The numbers that follow are not calculations or measurements: all are machine-learned estimates of what the specified method would give. Some random noise has been added.

Modelling gold on the silicon site complexed with gallium on the silicon site in zinc-blende Si0.5Ge0.5 (F-43m, cubic, an ordered alloy) with ML-predicted hybrid DFT (HSE06), one finds that the pairing energy (energy released on pairing) for neutral pair from neutral constituents is 0.5 eV.
Property: interfacial work of separation; system: Ir(111) in contact with V-ended VB2(0001) (aluminium diboride structure) across an interface containing 1.3e15 atoms/cm² of Zr (remark: not checked against measurements); ML-predicted DFT (r2SCAN) value: 4.4 J m⁻².
Entry for an extra Cu atom between lattice sites placed at the Pd-on-Si(110) interface (remark: an idealized interface): ML-predicted DFT (r2SCAN) best-site segregation energy = -1.1 eV.
Here the film-substrate work of separation (including relaxation, with the impurity remaining on the surface where it is more stable) for Ag(111) on SrO(001) (rock salt structure) with H at a coverage of 3/4 ML trapped beneath the film (remark: not checked against measurements) is given by ML-predicted DFT (r2SCAN) as 0.71 J m⁻².
For interstitial S placed at the NiB-on-Si(110) interface (remark: an idealized interface), ML-predicted DFT (r2SCAN) gives the best-site segregation energy (interface minus semiconductor interior) as -3.6 eV.
Method: ML-predicted DFT (r2SCAN); property: interfacial work of separation; structure: the Pd(001)/HfO2(-111) (baddeleyite structure) boundary decorated with F impurities at 1.1e15 cm⁻² (remark: not checked against measurements); value: about 1.3 J m⁻².
This section concerns a complex of copper on a lattice site and phosphorus on a lattice site (CuGe–PGe) in Ge, whose binding energy (positive if they attract) (between neutral defects) in ML-predicted hybrid DFT (HSE06) is 1.3 eV.
With the ML-predicted DFT (r2SCAN) functional, the interfacial work of separation for a film of Ag(001) on HfO2(210) (polar orthorhombic hafnia structure) with F at 7.9 atoms per nm² at the interface (remark: not checked against measurements) works out to 1.4 J m⁻².
Density functional theory with ML-predicted hybrid DFT (HSE06) puts the sequential binding energy (energy with which the preformed neutral cluster holds one further neutral interstitial) for an interstitial S atom bound to a vacant site bordered by three Mg in substitutional positions in diamond cubic Si (Fd-3m) at about 4.8 eV.
Property: segregation energy (energy change on moving the dopant from inside the semiconductor to its most stable interface site); system: interstitial Cu at the Si(001) face beneath a layer of Y5Ge3 (remark: an idealized interface); ML-predicted DFT (r2SCAN) value: -1.0 eV.
Estimated relaxed work of separation (impurity left on the energetically preferred surface) for an overlayer of NiAl(110) on VB(101) (CrB structure) with 8.9 atoms/nm² of C at the buried interface (remark: this method has passed no lab check, and failed one on pairs that react) (ML-predicted r2SCAN+rVV10): 2.66 J m⁻².
For a system consisting of an interface holding Cl impurities at 9.0e14 cm⁻² between Au(001) and TiSi(110) (FeB structure) (remark: this method has passed no lab check, and failed one on pairs that react), the ML-predicted r2SCAN+rVV10 work of separation (relaxed separated slabs minus the joined interface, per unit area, with the impurity on its preferred side) is 0.32 J m⁻².
In the ML-predicted DFT (r2SCAN) description of an interstitial Fe atom at the interface between a-Sc0.8Y0.2O1.5 and Si(001) (remark: an idealized interface; a learned potential made the glass), the segregation energy is about -0.53 eV.
The work of adhesion (energy per area to part the interface into relaxed surfaces, leaving the impurity where the energy is lower) obtained with ML-predicted DFT (r2SCAN) for Ir(111) bonded to ZnO(10-10) (wurtzite structure) with 5.0e14 N atoms per square centimetre in between (remark: not checked against measurements) is 0.83 J m⁻².
If ML-predicted r2SCAN+rVV10 is used for Na(110)/ZrO2(111) (baddeleyite structure) with Mg at an areal density of 14.2 nm^-2 between film and substrate (remark: this method failed a lab check: a work of adhesion's change between two substrates), the resulting work of separation (relaxed, with the impurity staying on whichever surface gives the lower energy) is 0.73 J m⁻².
According to ML-predicted r2SCAN+rVV10, the work of separation for Pb(001) bonded to Mo2C(111) (ζ-Fe2N structure) with B at a coverage of 0.58 ML in between (remark: this method has passed no lab check, and failed one on pairs that react) equals 1.7 J m⁻².
The ML-predicted DFT (r2SCAN) value of the segregation energy per atom (most stable interface position minus a position inside the semiconductor) for the Sn/Ge(111) interface with an interstitial Hf atom (remark: an idealized interface) is -2.4 eV.
